Rough figures, taken from calculations and perturbed at random

The V_Hf defect in monoclinic HfO2 in P21/c was studied in approximate DFT-HSE06 (remark: the host may rearrange around v_Hf(0); the host may rearrange around v_Hf(-1)), where its acceptor level (0/-1) above Ev equals 2.5 eV.
The N_O defect in InGaZnO4 in P2/m (modeled as an ordered alloy) was studied in approximate DFT-HSE06 (remark: N_O(+5) may not be converged; N_O(+4) may not be converged), where its transition level (+5/+4) above Ev equals -0.21 eV.
Within approximate DFT-HSE06, Be_Ga-As_N in wurtzite GaN (remark: As_N–Be_Ga can rearrange into a lower defect) is found to have an acceptor level (0/-1) above Ev of 1.85 eV.
Within approximate DFT-HSE06, N on O's site next to Sr on Hf's site in HfZrO4 in Pc (an ordered alloy) is found to have an acceptor level (0/-1) above Ev of 2.26 eV.
N on O's site next to Sn on Ga's site in beta-Ga2O3 in C2/m was studied in approximate DFT-HSE06, where its donor level (+1/0) above Ev equals 1.65 eV.
Within approximate DFT-HSE06, V_O-Si_La in hexagonal La2O3 is found to have a double donor level (+2/+1) above Ev of 4.07 eV.
Within approximate DFT-HSE06, a vacancy of As next to interstitial H in zinc-blende AlAs in F-43m is found to have a transition level (+2/0) above Ev of 0.86 eV.
Zn_Al-Mg_Al in corundum (Al2O3) was studied in approximate DFT-HSE06, where its double acceptor level (-1/-2) above Ev equals 1.5 eV.
Sc_Si-Cl_C in 4H-SiC was studied in approximate DFT-HSE06, where its double donor level (+2/+1) above Ev equals 2.56 eV.
Within approximate DFT-HSE06, B on Be's site next to interstitial H in wurtzite BeO in P63mc is found to have a transition level (+2/0) above Ev of 5.01 eV.
V_C-V_C in diamond (C) was studied in approximate DFT-HSE06, where its donor level (+1/0) above Ev equals 1.37 eV.
Mg_Ga-Cd_Ga in zincblende GaP in F-43m was studied in approximate DFT-HSE06, where its acceptor level (0/-1) above Ev equals -0.02 eV.